# Surrogate-model predictions

ML-r²SCAN predicts that Pt6Ca5As2 [P6_3/mmc] has a formation energy of -1.0 eV/atom.

ML-r²SCAN gives Ba9TiP2CS14 [R3m] a formation energy of -1.9 eV/atom.

ML-r²SCAN predicts that Y2ScNb3O6 [P-1] has a formation energy of -2.9 eV/atom.

ML-r²SCAN gives Ta4Nb6V4W2Au [P3m1] a formation energy of 0.0 eV/atom.